Surrogate-model predictions (not first-principles results):

When HfN on Si(001), with segregated In is calculated with ML-r²SCAN, the interfacial energy is 1.32 J/m2.
When La3Cu2Ga9 (Immm) is calculated with ML-r²SCAN, the E<sub>f</sub> is -0.55 eV/atom.
When interstitial O in Gd4B6O15 (R3) is calculated with ML-r2SCAN with HSE06 band edges (remark: further charges may be stable), the charge-state transition level (0/−1) referenced to the VBM is 1.97 eV.
When a-YAlO<sub>x</sub> (Y:Al = 86:14) is calculated with ML-r2SCAN+rVV10 (remark: a learned potential made the glass), the ρ is 4.90 g/cm3.
When a (31-1)-oriented surface of SrPtAs<sub>2</sub>O<sub>5</sub> (Cm, No. 8) is calculated with ML-r2SCAN+U, the surface energy γ is 0.49 J/m2.
We ran ML-r2SCAN+rVV10 on C13H10BrN3O (P-1) and found that its E<sub>f</sub> is -0.02 eV/atom.
When the Y-Mn-Sn compound Y<sub>3</sub>Mn<sub>4</sub>Sn<sub>4</sub> (R3, No. 146) is calculated with ML-r²SCAN, the intraband plasma frequency is 1.24 eV.
When Cs3InAuS3 (Pm) is calculated with ML-HSE, the estimated band-gap energy is 1.99 eV.